Estimated by a model fitted to DFT

formula  theory  remark  work of separation W_sep [J/m2]
trigonal calcium magnesium nitride (0001)/trigonal Hf₂N₂S(0001)  ML-predicted r2SCAN+rVV10  -  2.02
tetragonal niobium arsenide (001)/orthorhombic dicalcium silicate (100)  ML-predicted r2SCAN+rVV10  this method failed a lab check: work of separation  1.54
orthorhombic LaRh(010)/zinc-blende aluminum antimonide (100)  ML-predicted r2SCAN+rVV10  this method failed a lab check: work of separation  1.59
fcc platinum(100)/AuCu3-type TmIn₃(100)  ML-predicted r2SCAN+rVV10  -  4.37
antimony(0001)/WC-terminated ditungsten carbide (110) interface  ML-predicted r2SCAN+rVV10  this method has passed no lab check, and failed one on pairs that react  2.09
hexagonal AuSn(10-10)/fcc silver(100)  ML-predicted r2SCAN+rVV10  -  1.59
cubic MgPd(111)/zinc-blende aluminum antimonide (111)A  ML-predicted r2SCAN+rVV10  this method failed a lab check: work of separation  2.48
rhombohedral nickel carbide (01-12)/orthorhombic silver metasilicate (010)  ML-predicted r2SCAN+rVV10  this method failed a lab check: work of separation  2.44
osmium(0001)/Al-terminated Ti₂AlN(0001) interface  ML-predicted r2SCAN+rVV10  this method has passed no lab check, and failed one on pairs that react  4.17
Rh(111) on Nb2C(0001) (anti-CdI2 structure)  ML-predicted r2SCAN+rVV10  this method has passed no lab check, and failed one on pairs that react  6.01
orthorhombic vanadium monoboride (010)/cubic trimolybdenum silicide (100)  ML-predicted r2SCAN+rVV10  -  5.13
cubic iron rhodium (100)/orthorhombic Ba₅Sb₄(100)  ML-predicted r2SCAN+rVV10  this method failed a lab check: work of separation  1.89